Rough figures, taken from calculations and perturbed at random

approximate HSE06 run on polar orthorhombic HfO2, Zr_Hf substitution beside silicon substituting for hafnium finished: binding energy for E_F pinned at mid-gap = -0.07 eV